| Formula | Space group | System | Method | Valence band maximum below the vacuum level [eV] |
|---|---|---|---|---|
| magnesium cadmium oxide (Mg5CdO6) | C2/m, monoclinic | (711)-oriented surface, from the bulk band edges | ML-r2SCAN+U | 5.0 |